Compound & Space group & Functional & Result \\
\hline
Fe$_{3}$Tc$_{12}$Ge$_{4}$Mo$_{9}$Pt$_{4}$ & Im$\bar{3}$m, no. 229 & ML-r2SCAN meta-GGA & bulk modulus B 270 GPa \\
rhombohedral NaScO$_{2}$(0001)/cubic LiCl(100) & - & ML-r2SCAN+rVV10 with HSE06 band edges & valence band discontinuity ΔE$_{v}$ (positive if higher in the film) 3.98 eV \\